Surrogate-model predictions

- zinc-blende GaSb (F-43m), extra, interstitial Co atom beside a missing Ga atom: ML-predicted HSE06 binding energy (positive if they attract) (between neutral defects) 1.48 eV
- HfZrO4 (Pc), Be occupying one Hf site in the first coordination shell of a single La atom replacing Hf, an ordered alloy: estimated HSE06 (remark: shallow levels aren't counted) transition level below conduction band (-1/-3) 3.7 eV
- zinc-blende ZnS, C-on-S substitution and one Na atom in place of a host Zn atom on neighbouring sites: surrogate HSE06 binding energy for all-neutral constituents 1.46 eV
- zircon, ZrSiO4, As_O with a neighbouring V_O [+1]: ML-estimated r2SCAN migration barrier 2.74 eV
- rutile SnO2 (P42/mnm), nearest-neighbor pair of a vacant tin site and a Zr_Sn substitution: surrogate HSE06 (remark: shallow levels aren't counted) -1/-3 level relative to the VBM 2.31 eV
- 2H-WS2 (P63/mmc), nearest-neighbor pair of Ti substituting for W and a C_S substitution: ML-HSE06 fixed-charge binding energy (q = -2) -0.17 eV
- SiC, Fe atom at an interstitial site, q = +1, 4H: surrogate HSE06 kinetic barrier to long-range diffusion 2.4 eV
- wurtzite AlN (P63mc), Si_N-Cl_i pair: ML-HSE06 binding energy (positive if they attract) (Si_N(-1) + Cl_i(+1) → Si_N–Cl_i(0)) 2.1 eV